Machine-learning estimates, not calculations

Q: What does ML-predicted r2SCAN+rVV10 give for a film of R-3m Bi(0001) on P6_3/mmc SrAgP(10-12) (remark: this method failed a lab check: work of separation)?
A: The work of separation W_sep is 0.64 J/m^2.

Q: What does ML-predicted r2SCAN+rVV10 give for a film of Fm-3m ZrB12(110) on F-43m AlSb(110) (remark: this method failed a lab check: work of separation)?
A: The work of separation W_sep is 1.88 J/m^2.

Q: What does ML-predicted r2SCAN+rVV10 give for a film of P6_3/mmc V2AlC(0001) on R-3m Al4C3(0001) (remark: this method failed a lab check: work of separation)?
A: The work of separation W_sep is 2.37 J/m^2.

Q: What does ML-predicted r2SCAN+rVV10 give for a film of P-3m1 SnSe2(0001) on Cmc2_1 Si2N2O(010)?
A: The work of separation W_sep is 0.37 J/m^2.

Q: What does ML-predicted r2SCAN+rVV10 give for a film of Cmcm HfGe2(021) on Cmcm AgCuS(010) (remark: this method failed a lab check: work of separation)?
A: The work of separation W_sep is 1.45 J/m^2.

Task: estimate the ML-predicted r2SCAN+rVV10 result for a film of Fd-3m SrPd2(100) on P6/mmm ThNi2(10-10).
Answer: work of separation W_sep 3.36 J/m^2

Q: What does ML-predicted r2SCAN+rVV10 give for a film of P-3m1 Ta2C(01-11) on I-42d CuPN2(110) (remark: this method failed a lab check: work of separation)?
A: The work of separation W_sep is 3.31 J/m^2.

Q: What does ML-predicted r2SCAN+rVV10 give for a film of I4/mmm SrGa4(103) on Pm-3m SrMg(100)?
A: The work of separation W_sep is 1.56 J/m^2.

Q: What does ML-predicted r2SCAN+rVV10 give for a film of P4/mcc NbTe4(100) on P4/mbm V3B2(100)?
A: The work of separation W_sep is 2.35 J/m^2.

Task: estimate the ML-predicted r2SCAN+rVV10 result for the SnO2(100)/Tl(0001) interface (remark: this method failed a lab check: a work of adhesion's change between two substrates).
Answer: work of separation W_sep 0.81 J/m^2

Task: estimate the ML-predicted r2SCAN+rVV10 result for a film of Fd-3m LaPt2(111) on P6_3/mmc WSe2(0001) (remark: this method failed a lab check: work of separation).
Answer: work of separation W_sep 1.2 J/m^2

Q: What does ML-predicted r2SCAN+rVV10 give for P63/mmc Be(0001) on Fd-3m Fe3O4(100)?
A: The work of separation W_sep is 2.08 J/m^2.

Task: estimate the ML-predicted r2SCAN+rVV10 result for a film of Pm-3m TmAu(110) on P6_3/mmc Mo2GaC(10-12).
Answer: work of separation W_sep 2.85 J/m^2

Q: What does ML-predicted r2SCAN+rVV10 give for a film of P4/mmm Ba2Nb5O9(001) on P2_12_12_1 As2O5(100) (remark: this method failed a lab check: work of separation)?
A: The work of separation W_sep is 3.19 J/m^2.

Q: What does ML-predicted r2SCAN+rVV10 give for Pm-3m VTc(110) on Pm-3m VIr3(110)?
A: The work of separation W_sep is 5.5 J/m^2.

Q: What does ML-predicted r2SCAN+rVV10 give for a film of Fm-3m HoS(100) on P4_2/ncm AuBr(001) (remark: this method failed a lab check: work of separation)?
A: The work of separation W_sep is 0.76 J/m^2.

Task: estimate the ML-predicted r2SCAN+rVV10 result for a film of Cmcm ScGe2(021) on Fm-3m Ag(111).
Answer: work of separation W_sep 1.88 J/m^2

Q: What does ML-predicted r2SCAN+rVV10 give for Os(0001) on Ta-ended Ta2N(10−11) (ε-Fe2N structure) (remark: this method has passed no lab check, and failed one on pairs that react)?
A: The work of separation W_sep is 5.55 J/m^2.

Task: estimate the ML-predicted r2SCAN+rVV10 result for a film of Pnma Cr3C2(001) on Fm-3m Ni(100).
Answer: work of separation W_sep 5.07 J/m^2

Task: estimate the ML-predicted r2SCAN+rVV10 result for Pnma TiSi(001) on P-3m1 SrMg2N2(0001) (remark: this method failed a lab check: work of separation).
Answer: work of separation W_sep 2.46 J/m^2

Task: estimate the ML-predicted r2SCAN+rVV10 result for a film of Fm-3m CsF(100) on Pm-3m BaZrO3(100).
Answer: work of separation W_sep 1.61 J/m^2

Task: estimate the ML-predicted r2SCAN+rVV10 result for a film of Fm-3m Ag(100) on P-3m1 Ge2Sb2Te5(0001) (remark: this method failed a lab check: work of separation).
Answer: work of separation W_sep 0.9 J/m^2

Task: estimate the ML-predicted r2SCAN+rVV10 result for a film of P6/mmm YCu5(10-10) on Cmcm BaPd(010).
Answer: work of separation W_sep 1.5 J/m^2

Q: What does ML-predicted r2SCAN+rVV10 give for a film of Pm-3m LaZn(100) on Fm-3m Cu(110)?
A: The work of separation W_sep is 3.21 J/m^2.